## fcc lead(110)/tetragonal Sr₂ZnN₂(110)
ML-r2SCAN+rVV10 with HSE06 band edges results
remark: this method failed a lab check
barrier height Φ_Bn: 0.22 eV

## NbIrTe₄ bilayer
ML-r2SCAN+rVV10 results
remark: this method failed a lab check
interfacial work of separation: 0.364 J/m^2

## Ca7PuHf4Ti2N14 (P212121), (011) surface, from the bulk band edges
ML-r2SCAN meta-GGA results
valence band maximum below the vacuum level: 3.09 eV

## Ca₄SbAsO (I4mm, #107)
ML-r2SCAN meta-GGA results
bulk modulus: 55 GPa